# Surrogate-model predictions for possibly hypothetical materials

## aluminum(100) contact to ML molybdenum ditelluride
ML-r2SCAN+rVV10 with HSE06 band edges results
remark: this method failed a lab check
electron barrier: 0.63 eV

## K$_6$CaS$_4$ (P6$_3$mc, #186)
ML-r2SCAN+rVV10 results
mean electron mass: 0.42 electron masses

## Ag$_4$Si$_5$O$_{12}$ (I$\bar{4}$, #82), point defect V$_{\mathrm{O}}$
ML-r2SCAN with HSE06 band edges results
remark: further charges may be stable
transition level above valence band (0/-1): 3.08 eV

## amorphous B60C31H9 at 2.696 g/cm³
ML-r2SCAN+rVV10 results
remark: a learned potential made the glass
formation energy: 0.34 eV/atom

## BaNi$_2$Fe(AsO$_4$)$_3$ (Imma, #74), (110)-oriented surface, from the bulk band edges
ML-r2SCAN+U results
ionization potential: 6.75 eV

## amorphous Pd oxide
ML-r2SCAN+rVV10 results
remark: a learned potential made the glass
Young's modulus: 76 GPa

## platinum(001)/rutile-type germanium dioxide (110) stack
ML-r2SCAN+rVV10 results
remark: this method failed a lab check
work of separation: 1.29 J/m²

## sodium antimonate/KNb$_{0.5}$Sb$_{0.5}$O$_3$ heterojunction on KTaO$_3$(001)
an ML model of a dielectric-dependent hybrid + spin-orbit coupling results
remark: this method failed a lab check
electron barrier from the first layer into the second: 1.88 eV

## non-crystalline strontium hafnium scandium oxynitride (Sr$_{0.8}$Hf$_{0.13}$Sc$_{0.07}$O$_{0.722}$N$_{0.295}$)
ML-r2SCAN+rVV10 results
remark: a learned potential made the glass
formation energy: -2.51 eV/atom

## PbMn$_2$Ti$_3$O$_{12}$ (Cc, #9)
ML-r2SCAN+U results
shear modulus: 84 GPa

## trigonal magnesium chloride (0001)/paraelectric barium aluminate (10$\bar{1}$0)
ML-r2SCAN+rVV10 results
remark: this method failed a lab check
work of separation: 0.26 J/m²

## BaIn$_2$Bi$_2$ (P6$_3$/mmc, #194)
ML-DFT (r2SCAN) results
resistivity at 300 K: 68 μΩ cm